Estimates, from a fitted model

Columns: ML-estimated thermal conductivity [W/(m K)]; ML-estimated average atomic volume [Å^3]; ML-estimated Debye θ [kelvin]; ML-estimated volume modulus [GPa]
As15Pr2Tl3 | 1.02 25 196 42.9
AgBr2Rb | 0.51 31 137 20.4
CaCo1.4Fe0.6As2 | 9.5 16.7 260 64
P-3m1 Cs3Sb2K6F3 | 0.63 33 178 17.4
P0.95I3N0.05 | 0.76 40 100 8.0
Ba3Ho6Nb2O23Ti3 | 1.15 13.4 430 136
Fe0.98Yb0.02BO3 | 14.6 9.1 659 182
R-3 Ca1.004Mg0.982Fe0.0099Sr0.0011Mn0.003C2O6 | 5.7 10.6 581 98
Fd-3m VAl0.1Zn0.9 | 15.4 14.1 444 137
Eu0.99Pr0.01F3 | 2.63 12.7 328 85
Fmmm Ba4Zr3Te10 | 0.500 35 178 40.5
Ho3PO7 | 1.99 12.5 433 155
GePdSe3 | 4.53 24 177 26.1
F15Mn3MoRb3 | 1.14 16.0 280 40.2
CuCo0.32Sn1.68S4 | 1.14 20 284 66
LiB5PbO9 | 2.51 10.3 473 64